Compound & Space group & Method & Result \\
\hline
Rb3SbSe4 & R3c, No. 161 & ML-r²SCAN+rVV10 and r²SCAN & electron Frohlich coupling 2.72 \\
CuC4OLuH7Cl & C2/m, No. 12 & ML-HSE & predicted least direct gap 4.48 eV \\
Y2Pd16Ga & R3m & ML-r²SCAN & density 10.6 g/cm³ \\
CsKNb2O6 & C2/c, No. 15 & ML-r²SCAN & hole density of states mass 10.3 m_e \\